Estimated by a model fitted to DFT

GaP [F-43m], interstitially diffusing Br with charge -1, zinc-blende by ML-predicted r2SCAN => long-range migration barrier 0.92 eV
Ga2O3, +3 state of interstitial Mo atoms, β-phase by ML-predicted HSE06 => migration barrier 1.43 eV
Ge, +3 state of Sb interstitial, diamond-cubic by ML-HSE06 => rate-limiting migration barrier 1.45 eV
Sc2O3, Te on O moving with a neighbouring V_O in the +2 charge state, bixbyite by estimated r2SCAN => long-range migration barrier 2.57 eV
GeO2 [P42/mnm], Pd_int^+2, rutile by surrogate HSE06 => migration barrier 1.05 eV
ZnTe [F-43m], S(i)^0, zinc-blende by surrogate r2SCAN => kinetic barrier to long-range diffusion 0.6 eV
LaAlO3 [R-3c], interstitial H diffusion, rhombohedral, charge +1 by ML-estimated r2SCAN => hopping barrier for long-range diffusion 0.54 eV
GaN [P63mc], Zr migration by the interstitial mechanism, wurtzite, charge +2 by ML-r2SCAN => migration enthalpy 1.7 eV
ZrO2, Au_i with charge -1, tetragonal by ML-estimated r2SCAN => energy barrier for diffusion (excluding formation) 1.32 eV
BAs, +2 state of Cr in interstitial configuration, zinc-blende by surrogate HSE06 => migration energy 2.07 eV
C, Ag(i) carrying total charge +1, diamond-cubic by ML-predicted r2SCAN => diffusion barrier 2.28 eV
Al2O3 [R-3c], tantalum migration by the vacancy mechanism, corundum, on Al's site, paired with a vacancy of Al, charge -1 by ML-predicted r2SCAN => rate-limiting migration barrier 2.75 eV